Predictions of a model fitted to DFT for materials that may not exist (not calculations)

When Ga₂Si₉Ir₅Pd₄Rh₈ [P-4m2, no. 115] is calculated with ML-DFT-r2SCAN, the Poisson's ratio σ is 0.342. When CaTm2Zn20Rh2 [P312] is calculated with ML-DFT-r2SCAN, the Poisson's ratio σ is 0.308. When Fe₄ScGe₃ [I4/mmm, no. 139] is calculated with ML-DFT-r2SCAN, the Poisson's ratio σ is 0.312. When RhMg₂La [Cmcm, no. 63] is calculated with ML-DFT-r2SCAN, the Poisson's ratio σ is 0.324. We ran ML-DFT-r2SCAN on Nb2Ag3Zn [Pmm2] and found that its Poisson's ratio σ is 0.344. We ran ML-r²SCAN+U on VMn₆O₈ [Fm-3m, no. 225] and found that its Poisson's ratio σ is 0.314. When HfNiPd2 [P4/mmm] is calculated with ML-DFT-r2SCAN, the Poisson's ratio σ is 0.297. We ran ML-DFT-r2SCAN on Rh₆Sc₅Y [Cmmm, no. 65] and found that its Poisson's ratio σ is 0.331. When Hf₂Pd₄TiSc [P4/mmm, no. 123] is calculated with ML-DFT-r2SCAN, the Poisson's ratio σ is 0.399. We ran ML-r²SCAN+U+rVV10 on ZrRh₁₅Ni₈O₃₂ [P1, no. 1] and found that its Poisson's ratio σ is 0.360. When VYBa₂O₆ [C2/m, no. 12] is calculated with ML-DFT-r2SCAN, the Poisson's ratio σ is 0.314. When Y3RhAgSeIn3 [P-6] is calculated with ML-DFT-r2SCAN, the Poisson's ratio σ is 0.291. We ran ML-DFT-r2SCAN on La2Al3Sc4 [Cmce] and found that its Poisson's ratio σ is 0.269. When HgCdS₂ [Pna2₁, no. 33] is calculated with ML-DFT-r2SCAN, the Poisson's ratio σ is 0.388. We ran ML-DFT-r2SCAN on Pb₆CuZnMg₁₀ [Cm, no. 8] and found that its Poisson's ratio σ is 0.333. We ran ML-DFT-r2SCAN on In₂Cu₂Ba [Pnma, no. 62] and found that its Poisson's ratio σ is 0.332.